Sc-Zn-Ga compound Sc₃Zn₂Ga [P3̄m1] | ML-DFT (r2SCAN) | estimated Eg 0.00 eV